Machine-learning estimates, not calculations

Within ML-predicted HSE06, the C_As-Ta_B complex in cubic BAs (F-43m) (remark: shallow levels aren't counted) is found to have a depth of the +1/0 level below the CBM of 0.73 eV.

Within ML-predicted HSE06, Fe on Al's site next to Ge on Al's site in alpha-Al2O3 (R-3c) (remark: shallow levels aren't counted) is found to have a ε(-2/-3) measured down from the conduction band edge of 0.43 eV.

A complex of a Lu atom occupying a Si site and Na in place of one Si atom in β-Si3N4 (P63/m) was studied in ML-predicted HSE06 (remark: shallow levels aren't counted), where its E_C − ε(-2/-3) equals 3.01 eV.

Cl on O's site next to F on O's site in hexagonal La2O3 was studied in surrogate HSE06 (remark: shallow levels aren't counted), where its +2/0 transition level relative to the CBM (downward) equals 0.49 eV.